Neural-network predictions for real and hypothetical materials.

## MgZn2SrF8 (P2/m, monoclinic)
ML-DFT-r2SCAN results
elastic stiffness C12: 52 GPa

## Nb5Ti (Cmmm, orthorhombic)
ML-DFT-r2SCAN results
elastic stiffness C12: 135 GPa

## MoV6Ni (Amm2, orthorhombic)
ML-DFT-r2SCAN results
elastic stiffness C12: 146 GPa

## MgZnCaAsP (Cmc2_1, orthorhombic)
ML-r²SCAN+rVV10 and r²SCAN results
elastic stiffness C12: 37 GPa

## Cu3Ag3P2S8 (P1, triclinic)
ML-DFT-r2SCAN results
elastic stiffness C12: 57 GPa

## Ti3NbIn2C2 (P3m1)
ML-DFT-r2SCAN results
elastic stiffness C12: 72 GPa

## Sb4O5I2 (P2_1/c, monoclinic)
ML-r²SCAN+rVV10 results
elastic stiffness C12: 19 GPa

## Sn4Pt2CaSr (Amm2, orthorhombic)
ML-DFT-r2SCAN results
elastic stiffness C12: 71 GPa